Estimated by a model fitted to DFT

Task: estimate the ML-HSE06 result for the F_Se-Na_i pair in sphalerite ZnSe.
Answer: fixed-charge binding energy (q = +2) -0.18 eV

Q: What does surrogate HSE06 give for the Al_Si-Y_Si pair in α-quartz SiO2?
A: The binding energy of the pair in charge state +2 is 1.41 eV.

Task: estimate the estimated HSE06 result for In at a Mg site next to interstitial Na in MgO (Fm-3m).
Answer: binding energy for E_F pinned at mid-gap -0.46 eV

Q: What does ML-HSE06 give for the Be_B-S_N complex in h-BN?
A: The equilibrium binding energy at the valence band's top is 1.16 eV.